Neural-network predictions for materials that may not exist (not simulated directly)

ML-HSE06 run on Cu2NiPdTe2 (space group Pm) finished: predicted band gap = 0.0 eV
ML-HSE06 run on rhombohedral rubidium magnesium hydride (space group R-3m, No. 166) finished: predicted band gap = 4.0 eV
ML-HSE06 run on rhombohedral Cs3K3MgF8 (space group R-3m, No. 166) finished: predicted band gap = 7.5 eV
ML-HSE06 run on tetragonal KRbIn6Br2F11 (space group I4mm, No. 107) finished: predicted band gap = 0.9 eV
ML-HSE06 run on cubic K3BiO3 (space group P213, No. 198) finished: predicted band gap = 4.4 eV
ML-GW (G0W0 from r²SCAN) run on monoclinic Cs5Li3Al6SnF30 (space group Cm, No. 8) finished: predicted band gap = 10.9 eV
ML-HSE06 run on rhombohedral Sc3GaS6 (space group R3, No. 146) finished: predicted band gap = 2.2 eV
ML-HSE06 run on monoclinic Mg2Np3TcO12 (space group Cm, No. 8) finished: predicted band gap = 1.8 eV